Neural-network predictions for real and hypothetical materials (not simulated directly)

Formula & Space group & Method & Remark & Result \\
\hline
C₆H₄CrErNO₆ & P2₁2₁2₁, No. 19 & ML-r²SCAN & 4f levels left out & estimated band gap 2.91 eV \\
P6/mmm YSi2(10-11) on P4mm PbTiO3(100) & - & ML-r2SCAN+rVV10 with HSE06 band edges & this method failed a lab check & Schottky barrier Φn 0.34 eV \\
ScTi₂Co₉ & R3̄m, No. 166 & ML-r²SCAN & - & enthalpy of formation -0.16 eV per atom \\
largely disordered AlW gate electrode on a-ZrO₂, with 7 interfacial O atoms per nm² & - & ML-r²SCAN & a learned potential made the glass & unrelaxed W_sep 3.21 J m⁻² \\